We used a machine-learned model to estimate what the named method would give for every value below; these are not calculations or measurements. Some random noise has been added.

Going by ML-HSE06, the total neutral-cluster binding energy for a complex of one vacancy and three P and one Ga on adjoining lattice sites in diamond-cubic Ge (Fd3̄m) should be about 4.4 eV.
Entry for the Tl (0001)/B-ended CuAl2-type W2B (001) interface after the addition of hydrogen impurities at 8.9e14 cm⁻² (remark: not checked against measurements): ML-r2SCAN relaxed work of separation (impurity left on the energetically preferred surface) = 0.6 J/m2.
We report the ML-HSE06 binding energy (positive if they attract) (between neutral defects) for the complex formed by Au in an interstitial position and Mn in an interstitial position in Ge as about 0.9 eV.
In the case of the 1NN complex of an adsorbed gold atom with a single molybdenum adatom in single-layer WSe2, the binding energy (drop in energy from two distant neutral defects to one neutral pair) from ML-HSE06 is about 2.6 eV.
The relaxed separation energy per unit area that ML-r²SCAN+rVV10 assigns to La (111) deposited over 9.2 atoms/nm² of silicon on Hf-ended aluminium diboride-type HfB2 (0001) (remark: this method has passed no lab check, and failed one on pairs that react) is 3.4 J/m2.
